Surrogate-model predictions

{"formula": "HfO2", "sg": "Pca21", "case": "substitutional C on the O site as a nearest neighbour of W substituting for Hf", "xc": "estimated HSE06", "remark": "shallow levels aren't counted", "-1/-2 level relative to the VBM [eV]": 4.66}